Properties predicted by machine learning for materials that may not exist.

With ML-r2SCAN meta-GGA, we obtain for hexagonal Nb2Ba (P63/mmc) an interband contribution to ε_2 at 1.25 eV of 28.8. With ML-r2SCAN meta-GGA, we obtain for rhombohedral Al2Tl3GaIr6 (R-3m) an interband contribution to ε_2 at 1.25 eV of 32.1. With ML-r2SCAN meta-GGA, we obtain for La6Os5Rh (Cmmm) an interband contribution to ε_2 at 1.25 eV of 32.2. Calculations on Sr2LiZn3Ge4 (P-31m) with ML-r2SCAN meta-GGA yield an interband contribution to ε_2 at 1.25 eV of 12.6. Calculations on trigonal Fe2PdZn6 (P-31m) with ML-r2SCAN meta-GGA yield an interband contribution to ε_2 at 1.25 eV of 28.9. Calculations on orthorhombic Mn3GeB4Ir4Pd26 (Fmmm) with ML-r2SCAN meta-GGA yield an interband contribution to ε_2 at 1.25 eV of 38.2. With ML-r2SCAN meta-GGA, we obtain for tetragonal Hf3Y (P4/mmm) an interband contribution to ε_2 at 1.25 eV of 29.9. Calculations on tetragonal Sn3Sb (P4/mmm) with ML-r2SCAN+rVV10 yield an interband contribution to ε_2 at 1.25 eV of 47.3.